Formula	Space group	Theory	Remark	Result
PtGe2/ZnS(110) Schottky junction	-	ML-r2SCAN with HSE06 band edges	this method failed a lab check	electron barrier height 1.67 eV
rhombohedral As5 Ga5 P2 Sc4 Tm4	R3, #146	ML-r²SCAN	4f levels left out	predicted electronic band gap 0.00 eV